Wherever a method is named below, the value is a machine-learned estimate of what it would give, not a calculation or measurement. Some random noise has been added.

Estimated HSE06 | a vacant Si site immediately neighbouring one Mg atom in place of a host Si atom in hafnon, HfSiO4 (remark: all defects neutral) | binding energy | 1.55 eV
What does estimated HSE06 give for the defect-defect binding energy of a complex of substitutional N on the O site and the Pt_i defect at nearest-neighbour separation in Al2O3 (R-3c) (remark: all defects neutral)? 5.8 eV.
The estimated HSE06 number for the neutral-pair binding energy of the nearest-neighbour configuration of the Na-on-Ge substitution and a vacant O site in GeO2 (P3121) is 4.7 eV.
When zinc-blende ZnTe with the Pd interstitial sitting right next to a vacancy on the Zn sublattice is treated with estimated HSE06, the neutral-state binding energy is about 3.1 eV.
The estimated HSE06 result for the pair dissociation energy (energy needed to split the neutral pair into isolated neutral defects) of zinc-blende BAs with a vacant B site sitting right next to Cl on the As sublattice is 2.88 eV.
Here the binding energy for one Li atom in an interstitial position in the first coordination shell of the S-on-O substitution in MgO (remark: all defects neutral) is given by estimated HSE06 as 0.3 eV.
Result for the nearest-neighbour configuration of Cr at a site normally held by Zn and Te at a site normally held by O in ZnO (P63mc), estimated HSE06 level, pair binding energy (neutral charge states, negative if unbound): -0.15 eV.
Next is Ag occupying one Ce site and Nb at an interstitial site on neighbouring sites in fluorite CeO2, where estimated HSE06 puts the complex binding energy (sum of the two neutral formation energies minus that of the neutral pair) at 4.59 eV.
